Compound & Symmetry & System & Functional & Ionisation energy [eV] \\
\hline
PbAs$_2$Te$_4$(001) slab & No. 11 & - & ML-r2SCAN+rVV10 & 4.76 \\
BaBeF4 & I41/a & (001) surface & ML-r²SCAN & 8.65 \\
Tl$_2$(O$_2$)Cl(11-1) slab & No. 12 & - & ML-r2SCAN+rVV10 & 6.36 \\
alpha-La$_2$S$_3$(100) slab & - & - & ML-r²SCAN & 6.15 \\
HfOCl$_2$(100) slab & No. 5 & - & ML-r2SCAN+rVV10 & 8.15 \\
Li3VO4 & I-42m & (101) surface & ML-r2SCAN+rVV10 & 6.18 \\
MgTi(BO$_3$)$_2$(01-12) slab & No. 148 & - & ML-r2SCAN+rVV10 & 8.18 \\
KAs$_5$(012) slab & No. 26 & - & ML-r2SCAN+rVV10 & 4.21 \\
Be2AlSbTe2 & P63mc & (11-20) surface & ML-r2SCAN+rVV10 & 5.22 \\
Ca4Mg3CdF16 & P-1 & (-111) surface & ML-r²SCAN & 8.39 \\
Sr$_2$Sb$_2$Se$_5$(001) slab & No. 14 & - & ML-r²SCAN & 5.14 \\
CsZrSe4 & P212121 & (001) surface & ML-r²SCAN & 3.78 \\
Li$_2$LaSbO$_6$(110) slab & No. 34 & - & ML-r²SCAN & 5.47 \\
CuBSeS(010) slab & No. 9 & - & ML-r²SCAN & 5.32 \\
KLa$_3$CdSe$_7$F$_4$(110) slab & No. 51 & - & ML-r²SCAN & 4.63 \\
Cs$_2$AsP$_2$(021) slab & No. 69 & - & ML-r²SCAN & 2.47 \\
Y4Be2Cu5O13 & Pm & (101) surface & ML-r2SCAN+U & 5.25 \\
BaB$_2$Se$_6$(20-1) slab & No. 12 & - & ML-r2SCAN+rVV10 & 5.45 \\
monoclinic ZrY2GeSe6 & C2/m & (10-1)-oriented surface & ML-r2SCAN+rVV10 & 5.44 \\
Mg2ZrO4 & C2/m & (001) surface & ML-r²SCAN & 6.49 \\
Rb$_3$AcNb$_2$O$_8$(01-11) slab & No. 164 & - & ML-r²SCAN & 5.03 \\
SrLa2ZnS2O3 & I4/mcm & (001) surface & ML-r²SCAN & 5.51 \\
ZnCO$_3$·5H$_2$O(01-2) slab & No. 2 & - & ML-r²SCAN & 6.43 \\
LiMgAlN$_2$(102) slab & No. 14 & - & ML-r²SCAN & 3.67 \\